compound	space group	case	functional	WF [eV]
C3La2Mo2	C2/m	(31-1) facet	ML-DFT (r2SCAN)	3.03